Estimates, from a fitted model

For each compound: ML-estimated highest zone-center phonon frequency [meV]; ML-estimated mean atomic volume [Å³]; ML-estimated heat conductivity [W/m·K]
TaIrSe4 | 33.5 20.9 4.8
potassium lithium molybdate (KLiMoO4) (F-43m) | 115 16.48 2.0
P4/nmm Sr2InFePO3 | 72.1 16.09 2.7
SrFeO(NbO4) | 107 13.15 2.6
magnesium dioxide (MgO2) | 110 9.47 14
Cd2H6PtS6 | 274 16.40 1.6
CaGd2Sn9Pt3S28 | 45.4 22.6 1.5
ZnCrC2 | 102 10.02 18
Ni3Mo3H10N2O22 | 348 10.67 1.6
Cs2HMnC6O6 | 314 15.53 1.7
Ni(AsSe)2 | 36.8 20.1 3.2
Sr2Fe0.18Ni0.82Te0.91O6 | 93.4 12.35 2.9
Ba2MnAg1.854Si1.5Se0.5O2 | 61.6 19.35 1.2
Gd2GeB2As6S23 | 83.7 24.3 1.6
Cs2Ni(WO4)2 | 118 17.88 1.6
Ba1.8Ca0.2CoO2Cu1.98S2 | 63.8 17.12 1.6
P-1 Rb2Ga2As2O9 | 119 16.57 2.2
NbGeAs | 36.8 16.82 7.7
KCu2C4N7 | 285 14.82 2.3
CaNi2Sb2 | 29.0 19.69 30
LaMn1.34Ca0.66O5 | 91.8 11.64 2.4
TaFe2O4 | 97.7 11.41 2.6
Ba4LiIn2P5 | 43.8 28.0 1.4
OAs2 | 71.0 20.5 5.2
P2_1 HgPb2I4 | 14.6 38.9 0.30
Ca0.79Sr0.21CuO2 | 74.8 12.56 3.9
KBr0.87Cl0.13 | 17.6 35.3 2.6
Mn2NbCoO6 | 93.5 10.98 2.4
Sc2(WS4)3 | 65.9 25.8 2.7
AlH9C3 | 410 10.14 3.8
Pnma HoScS3 | 44.3 21.0 1.6
Zn2BNO2 | 170 11.22 5.9